Neural-network predictions (not calculations)

Task: estimate the ML-r2SCAN+U result for NiIn₂SnO₆ (space group R3, #146).
Answer: widest phonon gap 26 cm-1

Task: estimate the ML-r2SCAN+rVV10 result for O10H12N2 (space group P31c).
Answer: hole density of states mass 17.4 m_e